Surrogate-model predictions

Crystal; Method; Remark; W_sep [J/m²]
CaCd2Sb2(0001)/CuBSe2(101) stack; estimated r2SCAN+rVV10; -; 0.74
Tc(10-10)/V2AlC(0001) stack; estimated r2SCAN+rVV10; -; 5.55
LaNi2(111)/Zn(0001) stack; estimated r2SCAN+rVV10; -; 2.33
Al(001) in contact with MgWO4(−111); estimated r2SCAN+rVV10; this method failed a lab check: a work of adhesion's change between two substrates; 1.26